# Surrogate-model predictions for materials that may not exist (not simulated directly)

Within ML-r2SCAN meta-GGA, amorphous Co62Fe28B5Zr5 (remark: a learned potential made the glass) is found to have a formation energy of 0.04 eV/atom. Within ML-HSE06 hybrid DFT, Sc16MnMo7O40 (C2/m) is found to have a predicted band gap of 1.35 eV. a NiSi2(110) (Fm-3m) contact to CdGeAs2(101) (I-42d) was studied in ML-r²SCAN+rVV10 with HSE06 band edges (remark: this method failed a lab check), where its electron barrier equals 0.18 eV. crystalline NbZrN2/amorphous HfSiO4 was studied in ML-r2SCAN meta-GGA (remark: a learned potential made the glass; this method failed a lab check), where its effective work function equals 4.13 eV. crystalline AuAlN2/amorphous Al2O3 was studied in ML-r2SCAN meta-GGA (remark: a learned potential made the glass), where its unrelaxed work of separation equals 1.89 J/m². Within ML-r2SCAN meta-GGA, CaHf4Zn3Ge8O28 (I4/mmm) (at 300 K) is found to have an isotopically pure lattice thermal conductivity of 4.7 W/(m K). Na(110) bonded to Mg2SiO4(100) (olivine type) was studied in ML-r²SCAN+rVV10 (remark: this method failed a lab check), where its work of separation equals 0.71 J/m². Within ML-r2SCAN meta-GGA, Zr in dilute solid solution in tin (I4_1/amd) is found to have a heat of solution from its element of 0.24 eV. Within ML-r²SCAN+rVV10 with HSE06 band edges, AgMg(110) bonded to Li3PO4(110) (lithiophosphate type) is found to have an electron barrier of 3.74 eV. C14H10N6O4Zn (Cc) was studied in ML-r²SCAN+rVV10, where its hole mass equals 13.6 m_e. SiNF7(11-20) surface (R3m) was studied in ML-r²SCAN+rVV10, where its ionization energy equals 9.99 eV. Si in dilute solid solution in bct indium was studied in ML-r2SCAN meta-GGA, where its heat of solution from its element equals 1.24 eV. Ga/amorphous HfO2 was studied in ML-r2SCAN meta-GGA (remark: a learned potential made the glass; this method failed a lab check), where its effective work function equals 3.90 eV. Au2Ca11Si4S14(0001) surface (P-3m1) was studied in ML-r²SCAN+rVV10, where its surface energy equals 0.52 J/m2. crystalline ReCd on amorphous HfSiO4 was studied in ML-r2SCAN meta-GGA (remark: a learned potential made the glass; this method failed a lab check), where its effective work function equals 4.19 eV. Sb2Te2As2O13 (Cmcm) was studied in ML-r²SCAN+rVV10, where its predicted band gap equals 2.59 eV.